Within ML-r²SCAN, LuLaP2 (P4/mmm) is found to have a volume of 24.8 Å³ per atom.

Sc4Ti4Cu2Au (C2/m) was studied in ML-r²SCAN, where its volume equals 18.3 Å³ per atom.

CrSi4 (Im-3m) was studied in ML-r²SCAN, where its percentage of solar radiation absorbed by an opaque slab equals 51.4 %.

Within ML-r2SCAN shifted to the HSE06 gap, MgPb3O4 (Pmn21) is found to have a V-number of 9.3.

Within ML-r²SCAN, Ga2YF9 (P321) is found to have an electron Fröhlich coupling constant of 4.2.

Within ML-r2SCAN+rVV10 with HSE06 band edges, Im-3m Ta(110) on P-3m1 Ba5Ta4O15(0001) (remark: this method failed a lab check) is found to have a hole barrier height of 4.07 eV.

Within ML-r²SCAN, GeWO4 (P2/c) is found to have a volume of 12.0 Å³ per atom.

Ag2Ca2USe6 (P21) was studied in ML-r²SCAN, where its atomization energy per atom equals 4.10 eV/atom.